Estimates, from a fitted model

# ML-estimated fundamental gap [electronvolts]; ML-estimated enthalpy of formation [eV/atom]
cadmium osmium ruthenium sulfide Cd₂Os₁.₉₅Ru₀.₀₅S₇: 0.68, -0.46
HgNi(CN)₄: 3.7, 0.41
Ca₂Sc₀.₉Al₀.₁TaO₆: 4.6, -3.53
barium osmium ruthenium oxide BaOs₀.₁Ru₀.₉O₃: 0.19, -2.05
europium cobalt oxide Eu₅CoO₄: 0.8, -2.55
Al₀.₉₇B₀.₀₃N: 6.0, -1.62
RuSi0.53Ge0.47: 0.19, -0.52
vanadium aluminum chromium oxide VAlCrO₇: 2.1, -2.30
Cd₂H₃Cl (space group P3̄m1): 3.7, -0.23
cesium strontium samarium selenide CsSrSmSe₃: 2.9, -2.09
bismuth thallium tungsten oxide Bi₃TlWO₉: 2.6, -1.48
CuGa0.9In0.1Te2: 1.3, -0.36
thallium cadmium triiodide: 2.7, -0.69
FeCu0.96Ag0.04Se2: 0.18, -0.36
SrGd2Ru3O10: 0.51, -2.31
Ga₂Se₀.₅Te₂.₅: 1.2, -0.57